Estimates, from a fitted model

# ML-estimated heat of formation [eV/atom]; ML-estimated H_V [HV]; ML-estimated bulk modulus [GPa]; ML-estimated θ_D [K]; ML-estimated thermal conductivity k [W/m·K]
YbAl7Cr5 = -0.22, 594, 107, 460, 5.1
Na4Pr6O11 = -3.08, 602, 91, 362, 1.73
Ce2MoBr4O4 = -2.53, 255, 34.7, 207, 1.58
MgHf6O13 = -3.79, 1389, 197, 466, 3.44
Ca2NbBr6 = -1.86, 123, 19.1, 158, 1.13
HfGeS4 = -1.09, 349, 43.8, 260, 2.11
Co5O8 = -1.23, 1555, 212, 595, 16.3
NaTl2 = -0.13, 64, 26.7, 120, 23.5
CaZnPF = -2.06, 489, 73, 428, 3.25
Zr2N = -1.41, 1084, 164, 417, 27.8
AgNi5 = 0.05, 175, 161, 377, 103
CsEuI3 = -1.85, 54, 14.0, 110, 0.66
Ce2ZnN3 = -1.43, 985, 145, 402, 5.4
Ce2WN3 = -1.46, 1380, 187, 367, 5.4
SrLuAgF6 = -3.51, 226, 76, 295, 1.16
MnIn4 = -0.05, 223, 54, 237, 15.2
VRu2Pd = -0.17, 403, 247, 432, 34.9
SmS2 = -1.99, 360, 85, 315, 2.06
Rb2AgLuCl6 = -2.12, 73, 26.1, 171, 0.59
Sr7Hf4O15 = -3.57, 747, 134, 453, 2.85
Li9Al3.2Sn0.8 = -0.20, 258, 30.2, 416, 24.6
Lu5Ga3 = -0.60, 381, 70, 224, 4.79
TbEu = -0.04, 32.2, 16.5, 129, 5.1
Rb2PtSe8 = -0.53, 108, 19.1, 159, 0.78